Estimates, from a fitted model

# ML-estimated P-wave velocity [m/s]; ML-estimated volume per atom [Å³ per atom]
Pt10Eu: 3919 16.5
Ca2.98Mg0.02Fe1.92Al0.08Si3O12: 8479 10.9
K0.81Sr0.19Fe2As2: 3939 20
MoMnZr [P63/mmc, hexagonal]: 5372 16.6
BaPd3Sn2: 3648 22
CdCsAs: 2810 32
Mo15Cs2O19 [R-3c, rhombohedral]: 4916 13.5
Al2Mn2Ca: 5762 19.0
PbBr4: 1930 36
CaH4SeS6: 3813 17.8
Cu2.8Ag0.2BiSe4: 3493 23
Hf2Ir2NiRu: 4764 15.5
AlNb3C2: 7510 13.3
YGePt: 4486 19.1
RhZr6Te2: 4941 22
LuPd0.99Co0.01Sb [F-43m, cubic]: 4137 22